# Surrogate-model predictions for possibly hypothetical materials

With ML-r²SCAN, we obtain for PuCaO2N in P21/m, No. 11 a distance to the next valence band of its spin of 0.044 eV.